Surrogate-model predictions

wurtzite ZnO, nearest-neighbor pair of tin substituting for zinc and lanthanum on the zinc site | estimated HSE06 | reaction energy gain for La_Zn(+1) + Sn_Zn(+1) + e⁻ → La_Zn–Sn_Zn(+1): 0 eV
monoclinic HfO2 (P21/c), complex of C in place of one O atom and W substituting for Hf | ML-HSE06 | energy gain upon C_O(+6) + W_Hf(+2) → C_O–W_Hf(+8): -2.31 eV
β-Ga2O3, C_i defect with the Sc-on-Ga substitution as its nearest neighbour | estimated HSE06 | energy gain upon Sc_Ga(0) + C_i(0) → Sc_Ga–C_i(0): 0.29 eV
h-BN, Y_B-F_i complex | surrogate HSE06 | complex binding energy with E_F at the valence band's top: 1.02 eV